| Crystal | Symmetry | System | Functional | Defect formation enthalpy ΔH_f [eV] |
|---|---|---|---|---|
| orthorhombic Ti2MgN | Cmcm, #63 | neutral Mg vacancy (VMg), at the Mg-rich extreme | ML-r2SCAN | 1.89 |
| orthorhombic Tb2Al2Fe3Co8 | Cmcm, #63 | neutral Co vacancy (VCo), at the Co-rich extreme | ML-r2SCAN | 1.34 |
| CrRhGa2 | Fm-3m | neutral Rh vacancy, Rh-rich | ML-r2SCAN | 1.44 |
| orthorhombic Ho2TeS2 | Immm, #71 | neutral S vacancy (VS), at the S-rich extreme | ML-r²SCAN+rVV10 | 4.97 |
| hexagonal Cr12N11 | P-6m2, #187 | neutral N vacancy (VN), at the N-rich extreme | ML-r2SCAN | 1.20 |
| tetragonal GeSi2 | P4_2/ncm, #138 | neutral Ge vacancy (VGe), at the Ge-rich extreme | ML-r2SCAN | 3.70 |
| ZnGa4Al7 | P-3m1 | neutral Al vacancy, Al-rich | ML-r2SCAN | 0.06 |
| orthorhombic Ba7Bi2As2 | Pbam, #55 | neutral Ba vacancy (VBa), at the Ba-rich extreme | ML-r²SCAN+rVV10 | 1.24 |
| tetragonal BiOS | P4_2/nmc, #137 | neutral Bi vacancy (VBi), at the Bi-rich extreme | ML-r2SCAN | 2.78 |
| trigonal Ca2Y5Co2Se10 | P-3m1, #164 | neutral Ca vacancy (VCa), at the Ca-rich extreme | ML-r2SCAN | 3.68 |
| Hg5At2 | C2/m | neutral Hg vacancy, Hg-rich | ML-r²SCAN+rVV10 | 0.38 |
| monoclinic KAg3O2 | C2/m, #12 | neutral Ag vacancy (VAg), at the Ag-rich extreme | ML-r²SCAN+rVV10 | 0.64 |